Estimates, from a fitted model

Table. ML-estimated thermal conductivity k [W/(m K)].
Be0.08Cd0.92SiP2 | 10.7
Im-3 Ir0.96Pd0.04Bi3 | 1.64
Fm-3m NaGaS2 | 3.04
Sc0.4Yb1.6Si2O7 | 3.90
Tl3SbSe4 | 0.360
Rb2Hg3Se4 | 0.376
Sr2Ga5Te10Ag | 0.60
Si2Bi2O7 | 2.25
Co2SO4 | 2.91
Lu2Ni2O5 | 4.10
SiBO3 | 16.5
ScIn0.05Ga0.95 | 14.3
La2In2Ag2Se7 | 0.62
SnO0.16Te0.84 | 1.10
Li3LaSb2 | 2.43
Tl4PbCl6 | 0.317